Q: What does ML-r2SCAN meta-GGA give for a neutral palladium vacancy in Pd8Ni2CuTi3 (C2/m) (Pd-rich)?
A: The formation energy is 1.72 eV.

Task: estimate the ML-r2SCAN meta-GGA result for a neutral nitrogen vacancy in BiLa2N (P4/nmm) (N-rich).
Answer: formation energy 3.11 eV

Q: What does ML-r2SCAN+U give for a neutral O vacancy in FeAl7(YAs4O16)(AsO4)5 (C2) (O-rich)?
A: The formation energy is 2.65 eV.

Q: What does ML-r2SCAN+rVV10 give for a neutral selenium vacancy in PtKRbSe2 (Imm2) (Se-rich)?
A: The formation energy is 2.94 eV.

Q: What does ML-r2SCAN+rVV10 give for a neutral gallium vacancy in Ga2SiTe (I-42d) (Ga-rich)?
A: The formation energy is 2.23 eV.

Q: What does ML-r2SCAN meta-GGA give for a neutral selenium vacancy in Al2GaCu3Se6 (C2) (Se-rich)?
A: The formation energy is 3.10 eV.

Task: estimate the ML-r2SCAN meta-GGA result for a neutral Fe vacancy in FeNi2Ir (I-4m2) (Fe-rich).
Answer: formation energy 1.96 eV

Task: estimate the ML-r2SCAN meta-GGA result for a neutral cobalt vacancy in Rh2CoYB (P4/mmm) (Co-rich).
Answer: formation energy 1.06 eV

Task: estimate the ML-r2SCAN meta-GGA result for a neutral oxygen vacancy in AgVLa2O6 (Imm2) (O-rich).
Answer: formation energy 3.52 eV

Task: estimate the ML-r2SCAN meta-GGA result for a neutral S vacancy in RaPdS (Cmcm) (S-rich).
Answer: formation energy 3.75 eV

Q: What does ML-r2SCAN meta-GGA give for a neutral copper vacancy in Be2CuIr (Fm-3m) (Cu-rich)?
A: The formation energy is 0.81 eV.

Task: estimate the ML-r2SCAN meta-GGA result for a neutral oxygen vacancy in Sn2TeO12P2 (C2/c) (O-rich).
Answer: formation energy 2.15 eV

Task: estimate the ML-r2SCAN+rVV10 result for a neutral Se vacancy in Ba5Ga2Se8 (Cmce) (Se-rich).
Answer: formation energy 2.80 eV

Q: What does ML-r2SCAN meta-GGA give for a neutral silver vacancy in Cd2AgY3 (Cmmm) (Ag-rich)?
A: The formation energy is 1.42 eV.

Task: estimate the ML-r2SCAN meta-GGA result for a neutral nickel vacancy in Sn4Ni2Mg5Sb (P6_3/mcm) (Ni-rich).
Answer: formation energy 0.85 eV

Task: estimate the ML-r2SCAN meta-GGA result for a neutral O vacancy in Y3PO7 (P-1) (O-rich).
Answer: formation energy 5.06 eV

Q: What does ML-r2SCAN meta-GGA give for a neutral silver vacancy in silver vanadium phosphorus oxide (C2/m) (Ag-rich)?
A: The formation energy is 1.21 eV.

Q: What does ML-r2SCAN meta-GGA give for a neutral calcium vacancy in Sn2Ca3Ba3O2 (P3) (Ca-rich)?
A: The formation energy is 2.33 eV.

Task: estimate the ML-r2SCAN meta-GGA result for a neutral phosphorus vacancy in IrRhLa2P2O2 (P-4m2) (P-rich).
Answer: formation energy 2.42 eV

Q: What does ML-r2SCAN+U give for a neutral W vacancy in Sr2MnWO6 (P-1) (W-rich)?
A: The formation energy is 7.66 eV.

Task: estimate the ML-r2SCAN meta-GGA result for a neutral gallium vacancy in Ga13Fe (C2/m) (Ga-rich).
Answer: formation energy 0.18 eV

Q: What does ML-r2SCAN meta-GGA give for a neutral Ga vacancy in InGa6Al (Amm2) (Ga-rich)?
A: The formation energy is 0.08 eV.

Task: estimate the ML-r2SCAN meta-GGA result for a neutral hafnium vacancy in Ag4CoHf (Pbam) (Hf-rich).
Answer: formation energy 2.46 eV

Q: What does ML-r2SCAN meta-GGA give for a neutral oxygen vacancy in RuBiK2O6 (R3) (O-rich)?
A: The formation energy is 1.19 eV.

Task: estimate the ML-r2SCAN meta-GGA result for a neutral Fe vacancy in NaLiFe2P2 (P4mm) (Fe-rich).
Answer: formation energy 1.01 eV

Task: estimate the ML-r2SCAN meta-GGA result for a neutral oxygen vacancy in Hf4Sc3NdO14 (R-3m) (O-rich).
Answer: formation energy 5.39 eV

Q: What does ML-r2SCAN meta-GGA give for a neutral gallium vacancy in AlGaGd3 (Cmmm) (Ga-rich)?
A: The formation energy is 2.09 eV.

Task: estimate the ML-r2SCAN meta-GGA result for a neutral magnesium vacancy in Zn2Mg3Ge (Pmc2_1) (Mg-rich).
Answer: formation energy 0.46 eV

Task: estimate the ML-r2SCAN meta-GGA result for a neutral iron vacancy in FeYBa2O5 (P2_1/c) (Fe-rich).
Answer: formation energy 6.48 eV

Task: estimate the ML-r2SCAN+rVV10 result for a neutral tellurium vacancy in Pb2Rb2Te3 (C2/c) (Te-rich).
Answer: formation energy 2.11 eV

Task: estimate the ML-r2SCAN+U result for a neutral nickel vacancy in CrNiMg6O8 (P4/mmm) (Ni-rich).
Answer: formation energy -0.40 eV

Task: estimate the ML-r2SCAN+rVV10 result for a neutral hafnium vacancy in HfBa2S4 (I4/mmm) (Hf-rich).
Answer: formation energy 8.37 eV